Rough figures, taken from calculations and perturbed at random

According to approximate HSE06, Nb on Hf's site next to interstitial O in monoclinic HfO2 in P21/c (remark: Nb_Hf–O_i(+1) is lower with its parts further apart) has an energy of the +2/+1 transition above the valence band top of 0.88 eV.